At the ML-r2SCAN meta-GGA level, Ti4ZnAlO2 (space group #187) shows a K0 of 156 GPa.
According to ML-r2SCAN meta-GGA, Ni3CrTe6 (space group #148) has a K0 of 56 GPa.
According to ML-r²SCAN+rVV10, C10H10CrO5S (space group P-1) has a K0 of 12.1 GPa.
At the ML-r2SCAN meta-GGA level, MnTaN2 (space group #166) shows a K0 of 237 GPa.
At the ML-r²SCAN+D4 level, Cd3In3SnBi3Se2 (space group #160) shows a K0 of 40.1 GPa.
At the ML-r²SCAN+U level, CoPdCl6 (space group #148) shows a K0 of 23.3 GPa.
At the ML-r²SCAN+U level, Ti4InO8 (space group #44) shows a K0 of 100 GPa.
According to ML-DFT (PBEsol), Ni3La2Ge2Se4 (space group R-3m) has a K0 of 73 GPa.
At the ML-r2SCAN meta-GGA level, Hf2TaNb2ZnAs (space group #38) shows a K0 of 164 GPa.
At the ML-r2SCAN meta-GGA level, Na2Tl2MnO6 (space group C2/m) shows a K0 of 84 GPa.
At the ML-r2SCAN meta-GGA level, Sc3Pt (space group #62) shows a K0 of 80 GPa.
According to ML-r2SCAN meta-GGA, Cr10Ga5ReRu2Rh12 (space group #71) has a K0 of 207 GPa.
According to ML-r2SCAN meta-GGA, Zr9Si12Ir9RuRh5 (space group #12) has a K0 of 220 GPa.
At the ML-r2SCAN meta-GGA level, HfScNi2Ge2 (space group #21) shows a K0 of 141 GPa.
At the ML-r2SCAN meta-GGA level, La3AlIn (space group #63) shows a K0 of 40.9 GPa.
At the ML-r2SCAN meta-GGA level, ordered SrSi0.5Ge0.5Te1.5S1.5 (space group #119) shows a K0 of 32.2 GPa.
According to ML-r2SCAN meta-GGA, Na2TiAs2 (space group Ibca) has a K0 of 33.3 GPa.
According to ML-r2SCAN meta-GGA, TaScCo6 (space group R-3m) has a K0 of 168 GPa.
According to ML-r2SCAN meta-GGA, Si2As2Pb3O11 (space group #125) has a K0 of 81 GPa.
At the ML-r2SCAN meta-GGA level, ScCuAu (space group #189) shows a K0 of 121 GPa.
According to ML-r²SCAN+rVV10, V2SnSeS2 (space group #44) has a K0 of 61 GPa.
At the ML-DFT (PBEsol) level, ThCu2Pd8Pt15Au2 (space group #225) shows a K0 of 231 GPa.
According to ML-r2SCAN meta-GGA, AgSbPtP5 (space group I-4) has a K0 of 96 GPa.
According to ML-r2SCAN meta-GGA, WGe2Pd9 (space group #160) has a K0 of 190 GPa.